Surrogate-model predictions

Ba2ZnAs2(110) on Cu2HgSiS4(010) was studied in ML-r²SCAN+rVV10, where its work of interfacial separation equals 0.7 J m-2.
Within ML-r²SCAN+rVV10, LaRhO3(110) on MgB9N(0001) is found to have a work of interfacial separation of 2.5 J m-2.
Within ML-r²SCAN+rVV10, Cu2MgSiS4(010) on Al2TiO5(010) is found to have a work of interfacial separation of 0.38 J m-2.
Within ML-r²SCAN+rVV10, ZrB2(0001) on CsICl2(10-11) (remark: this method failed a lab check: work of separation) is found to have a work of interfacial separation of 2.68 J m-2.
Within ML-r²SCAN+rVV10, B(10-11) on Si2N2O(010) is found to have a work of interfacial separation of 3.89 J m-2.
Within ML-r²SCAN+rVV10, CoSb3(110) on c-BN(110) is found to have a work of interfacial separation of 0.92 J m-2.
Within ML-r²SCAN+rVV10, YH2(111) on Zr3O(0001) is found to have a work of interfacial separation of 2.11 J m-2.
AlB2-type YSi2(11-20) on TaSi2(0001) was studied in ML-r²SCAN+rVV10, where its work of interfacial separation equals 2.66 J m-2.
Within ML-r²SCAN+rVV10, CoGe2(111) on PtIn2(111) is found to have a work of interfacial separation of 1.52 J m-2.
Ni(001) on top of CrB-structured NbB(010) was studied in ML-r²SCAN+rVV10 (remark: this method has passed no lab check, and failed one on pairs that react), where its work of separation (WoS) equals 4.74 J m-2.
Co2FeAl(100) on β-W(100) was studied in ML-r²SCAN+rVV10, where its work of interfacial separation equals 5.04 J m-2.
CaCl2(110) on CuAlTe2(110) was studied in ML-r²SCAN+rVV10, where its work of interfacial separation equals 0.36 J m-2.
NiSi2(110) on Rb2HgO2(001) was studied in ML-r²SCAN+rVV10 (remark: this method failed a lab check: work of separation), where its work of interfacial separation equals 0.35 J m-2.
Within ML-r²SCAN+rVV10, P63/mmc Zn(0001) on Pm-3m YPt3(111) is found to have a work of interfacial separation of 2.47 J m-2.
Within ML-r²SCAN+rVV10, K2PtS2(001) on InNbO4(010) is found to have a work of interfacial separation of 0.46 J m-2.
Within ML-r²SCAN+rVV10, PbS(111) on LaOF(101) is found to have a work of interfacial separation of 0.43 J m-2.